Machine-learning estimates, not calculations

According to ML-estimated DFT-r2SCAN, Ag_i diffusion in tetragonal ZrO2 (q = +1) has a migration barrier of 1.64 eV.
According to ML-DFT-r2SCAN, Va_Zn-mediated Re_Zn diffusion in zinc-blende ZnTe (q = -1) has a migration barrier of 1.6 eV.
At the estimated DFT-HSE06 level, the C_As-Na_Ga complex in zinc-blende GaAs shows a binding energy (positive if they attract) (C_As(-1) + Na_Ga(-1) → C_As–Na_Ga(-2)) of 0.09 eV.
At the ML-estimated DFT-r2SCAN level, In migration by the interstitial mechanism in HfO2 [Pca21] (polar orthorhombic, charge +1) shows a migration barrier of 1.63 eV.
At the estimated DFT-HSE06 level, the Be_i-Fe_i complex in cubic Sc2O3 shows a binding energy (positive if they attract) (Be_i(0) + Fe_i(0) → Be_i–Fe_i(0)) of 0.66 eV.
According to ML-estimated DFT-HSE06, La on Ga's site next to La on Ga's site in wurtzite GaN [P63mc] has a binding energy (positive if they attract) (between neutral defects) of -0.04 eV.
According to ML-estimated DFT-HSE06, the F_C-Sb_Si complex in 4H-SiC has a binding energy (positive if they attract) (F_C(-1) + Sb_Si(+1) → F_C–Sb_Si(0)) of 2.35 eV.
According to ML-DFT-HSE06, the Se_O-F_i complex in bixbyite In2O3 [Ia-3, no. 206] has a binding energy (positive if they attract) (between neutral defects) of 0.67 eV.